Estimated by a model fitted to DFT

1. monoclinic HfO2 (P21/c), Li on Hf's site next to interstitial Cr: ML-HSE pairing energy for Li_Hf (q = -3) + Crᵢ (q = +1) ⇌ (Li_Hf–Crᵢ) (q = -2) (positive means attraction) 1.92 eV